Surrogate-model predictions

surrogate HSE06 hybrid DFT gives a pair made of a Sc dopant on a Hf site and an interstitial Be atom (Sc_Hf–Be_i) in monoclinic hafnium oxide [P21/c, #14] (remark: shallow levels aren't counted) a transition level ε(+2/+1) measured from the VBM of 0.06 eV.